Estimated by a model fitted to DFT

With estimated r²SCAN+rVV10, we obtain for Pnma CoB(001) on I-42m Ag2ZnSnS4(103) (remark: this method failed a lab check: work of separation) a work of separation of 2.4 J/m². With estimated r²SCAN+rVV10, we obtain for Os(0001) on Ti-ended Ti2AlC(0001) (211 MAX structure) (remark: this method has passed no lab check, and failed one on pairs that react) a work of separation of 5.8 J/m². Calculations on an Y5Si3 (0001)/PdCoO2 (0001) junction with estimated r²SCAN+rVV10 yield a work of separation of 5 J/m². With estimated r²SCAN+rVV10, we obtain for a CoSi (110)/Cu2SnS3 (010) junction (remark: this method failed a lab check: work of separation) a work of separation of 1.6 J/m². Calculations on an Ag (110)/CuCrO2 (1-102) junction with estimated r²SCAN+rVV10 (remark: this method failed a lab check: work of separation) yield a work of separation of 1.2 J/m². With estimated r²SCAN+rVV10, we obtain for a GdVO4 (110)/AlGaN2 (010) [wurtzite (10-10)] junction a work of separation of 1 J/m². With estimated r²SCAN+rVV10, we obtain for P63/mmc Co(10-10) on Pm-3m ScPd3(100) a work of separation of 3.6 J/m². With estimated r²SCAN+rVV10, we obtain for a LaRhO3 (001)/Si3Ge (112) [diamond structure (110)] junction a work of separation of 3.4 J/m². With estimated r²SCAN+rVV10, we obtain for Fm-3m Au(111) on P4/nmm LaOBr(001) (remark: this method failed a lab check: work of separation) a work of separation of 0.4 J/m². Calculations on an InN (11-20)/Ge2ON2 (110) junction with estimated r²SCAN+rVV10 yield a work of separation of 1.6 J/m². With estimated r²SCAN+rVV10, we obtain for a CdCl2 (0001)/LuTaO4 (010) junction a work of separation of 0.3 J/m². With estimated r²SCAN+rVV10, we obtain for a LiPb (10-11)/Nb5Se4 (110) junction a work of separation of 1.1 J/m². Calculations on Pt3Sn(111) on TaN(10−10) (tungsten carbide structure) with estimated r²SCAN+rVV10 (remark: this method has passed no lab check, and failed one on pairs that react) yield a work of separation of 1.6 J/m². With estimated r²SCAN+rVV10, we obtain for a ZrC (100)/Ba3SiO5 (001) junction (remark: this method failed a lab check: work of separation) a work of separation of 1 J/m². With estimated r²SCAN+rVV10, we obtain for a CuAu (101) coating on NiGe (111) (remark: this method has passed no lab check, and failed one on pairs that react) a work of separation of 2.3 J/m². With estimated r²SCAN+rVV10, we obtain for a LaS (100)/Mg2Sn (111) junction (remark: this method failed a lab check: work of separation) a work of separation of 1 J/m². With estimated r²SCAN+rVV10, we obtain for a LuNbO4 (110)/NaI (100) junction a work of separation of 0.6 J/m². With estimated r²SCAN+rVV10, we obtain for a Sc3InN (110)/CuAl2 (110) junction a work of separation of 2.6 J/m². Calculations on a Ni3Sn4 (001)/BaZrO3 (110) junction with estimated r²SCAN+rVV10 (remark: this method failed a lab check: work of separation) yield a work of separation of 1 J/m². Calculations on P63/mmc Mg(10-10) on Fm-3m HfB12(100) with estimated r²SCAN+rVV10 yield a work of separation of 2.8 J/m². With estimated r²SCAN+rVV10, we obtain for a NaScO2 (10-14)/NaCl (110) junction a work of separation of 0.4 J/m². Calculations on a ZnGa2O4 (100)/InAs (110) junction with estimated r²SCAN+rVV10 yield a work of separation of 1.1 J/m². With estimated r²SCAN+rVV10, we obtain for Fd-3m YPt2(110) on P21/c Pt5Se4(001) a work of separation of 2 J/m². With estimated r²SCAN+rVV10, we obtain for a Ga2AsP (001) [zincblende (100)]/Ba2MgWO6 (100) junction a work of separation of 1.5 J/m². With estimated r²SCAN+rVV10, we obtain for a HoMg (110)/Hf3Ge (100) junction a work of separation of 2.7 J/m². With estimated r²SCAN+rVV10, we obtain for P6/mmm ZrB2(10-11) on P4/mmm NbIr(101) a work of separation of 4.4 J/m². Calculations on an AgYTe2 (100)/NaH (100) junction with estimated r²SCAN+rVV10 yield a work of separation of 0.2 J/m². With estimated r²SCAN+rVV10, we obtain for I4/mcm Mo2B(001) on P-3m1 Ag2F(01-11) a work of separation of 3 J/m². With estimated r²SCAN+rVV10, we obtain for a Nb2AlC (0001)/CaF2 (110) junction (remark: this method failed a lab check: work of separation) a work of separation of 0.9 J/m². With estimated r²SCAN+rVV10, we obtain for a MgPd (110)/YScO3 (100) junction (remark: this method failed a lab check: work of separation) a work of separation of 1.5 J/m². With estimated r²SCAN+rVV10, we obtain for I-42d CuGaSe2(110) on P63/mmc YSF(10-10) a work of separation of 0.6 J/m². Calculations on a Cr5B3 (101)/CoPt (001) junction with estimated r²SCAN+rVV10 yield a work of separation of 5.5 J/m².